Within ML-r²SCAN, Sc5YS6 (space group C2/m, #12) is found to have a reflectance at 550 nm of 67 %.
Rb9Er2Sb2O3 (space group C2/m, #12) was studied in ML-r²SCAN+rVV10, where its reflectance at 550 nm equals 17 %.
Within ML-r²SCAN, WMn2Zn (space group Fm-3m, #225) is found to have a reflectance at 550 nm of 52 %.
Within ML-r²SCAN, CaAu4Al (space group Cmcm, #63) is found to have a reflectance at 550 nm of 76 %.
Y2TiAg4Si3 (space group P-4m2, #115) was studied in ML-r²SCAN, where its reflectance at 550 nm equals 49 %.
Within ML-r²SCAN, L21 YbPd2Sn is found to have a reflectance at 550 nm of 54 %.
Gd5Zn5Ga2 (space group C2/m, #12) was studied in ML-r²SCAN, where its reflectance at 550 nm equals 50 %.
Within ML-r²SCAN, Sc4Rh2Pd (space group R-3m, #166) is found to have a reflectance at 550 nm of 49 %.
Within ML-r²SCAN+rVV10, LaSi (space group Fddd, #70) is found to have a reflectance at 550 nm of 47 %.
Within ML-r²SCAN, In3PdCu2 (space group R-3, #148) is found to have a reflectance at 550 nm of 73 %.
Within ML-r²SCAN, LuNiSb3 (space group Cmmm) is found to have a reflectance at 550 nm of 54 %.
Within ML-r²SCAN, Mn2Pd4Zn3 (space group Cmce, #64) is found to have a reflectance at 550 nm of 57 %.
In4MnPSe2 (space group P2/m) was studied in ML-r²SCAN+rVV10, where its reflectance at 550 nm equals 45 %.
Within ML-r²SCAN, ZrWPd (space group Pnma, #62) is found to have a reflectance at 550 nm of 56 %.
Ni4CuGa3 (space group P4/mmm, #123) was studied in ML-r²SCAN, where its reflectance at 550 nm equals 51 %.
Within ML-r²SCAN+rVV10, Ba5Li2Ag3Te20Au10 (space group P1, #1) is found to have a reflectance at 550 nm of 34 %.
Within ML-r²SCAN, MgPdIrGa (space group F-43m, #216) is found to have a reflectance at 550 nm of 53 %.
Within ML-r²SCAN, Ni3Al5 (space group Cmmm, #65) is found to have a reflectance at 550 nm of 49 %.
Within ML-r²SCAN, SrYScAu2 (space group P4/mmm) is found to have a reflectance at 550 nm of 54 %.
Within ML-r²SCAN, MnOs6Si (space group P4/mmm) is found to have a reflectance at 550 nm of 63 %.
Within ML-r²SCAN, ordered Hf1.5Ti0.5Cu (space group P4mm, #99) is found to have a reflectance at 550 nm of 55 %.
Within ML-r²SCAN, Sr2IrY3 (space group P63/mmc, #194) is found to have a reflectance at 550 nm of 48 %.
Within ML-r²SCAN, Y3ZnOsPt2 (space group I4/mcm, #140) is found to have a reflectance at 550 nm of 53 %.
Within ML-r²SCAN, CaPtGaSn (space group Cmc21, #36) is found to have a reflectance at 550 nm of 49 %.